Estimates, from a fitted model

NaB's ML-estimated highest phonon frequency is 1000 cm-1.
HfGeS4 has an ML-estimated highest optical mode frequency of approximately 453 cm⁻¹.
What's the ML-estimated maximum zone-centre phonon frequency of FeSr4O5 (C2/m)? It's 478 cm⁻¹.
The ML-estimated highest phonon frequency of Sm2Al2Co3O12 is 796 cm⁻¹.